Machine-learning estimates, not calculations

1. Pnma CoB(210) with a R-3 Pd20Te7(01-12) overlayer: ML-r²SCAN+rVV10 work of separation W_sep 2.6 J m-2
2. R-3m Bi4Se3(0001) on P63/mmc SrAgP(0001): ML-r²SCAN+rVV10 (remark: this method failed a lab check: work of separation) work of separation W_sep 1 J m-2
3. P6/mmm HfB2(0001) with a Pm-3m MgAu(110) overlayer: ML-r²SCAN+rVV10 work of separation W_sep 3.4 J m-2
4. Fm-3m NaH(100) on P-3m1 Rb2PtC2(10-10): ML-r²SCAN+rVV10 work of separation W_sep 0.2 J m-2
5. R-3m NaYS2(0001) with a R-3m Ba2PCl(01-12) overlayer: ML-r²SCAN+rVV10 work of separation W_sep 1 J m-2
6. I4/mmm Pt2Si(101) on Pbcn W2C(010): ML-r²SCAN+rVV10 work of separation W_sep 3.8 J m-2
7. P63/mcm Y5Ge3(10-10) with an Im-3m Cs(110) overlayer: ML-r²SCAN+rVV10 work of separation W_sep 0.7 J m-2
8. Pnma BaCO3(001) with a P63/mmc Zn(10-10) overlayer: ML-r²SCAN+rVV10 (remark: this method failed a lab check: work of separation) work of separation W_sep 0.3 J m-2
9. Pm-3m Ti3InN(111) with a Cmcm Y3Ge4(001) overlayer: ML-r²SCAN+rVV10 work of separation W_sep 2.5 J m-2
10. Pd(001) in contact with Nb-terminated NbB2(0001) (aluminium diboride type): ML-r²SCAN+rVV10 (remark: this method has passed no lab check, and failed one on pairs that react) work of separation W_sep 5.8 J m-2
11. Fm-3m K2PtCl6(100) with a R-3m B(01-12) overlayer: ML-r²SCAN+rVV10 work of separation W_sep 0.7 J m-2
12. I4/mcm Hf2Ge(211) on I4/mcm V5Si3(100): ML-r²SCAN+rVV10 work of separation W_sep 4 J m-2
13. P-4m2 AlInP2(001) [zincblende (100)] on Cmc21 SrBi2Ta2O9(100): ML-r²SCAN+rVV10 work of separation W_sep 1.3 J m-2
14. Pm-3m SrMg(111) on Pbcn V2C(010): ML-r²SCAN+rVV10 work of separation W_sep 2.6 J m-2
15. C2/m Ni3Sn4(001) on Cmcm BaPd(010): ML-r²SCAN+rVV10 work of separation W_sep 1.2 J m-2
16. Cmcm ZrGe2(021) on Cmcm ZrSi2(021): ML-r²SCAN+rVV10 work of separation W_sep 3 J m-2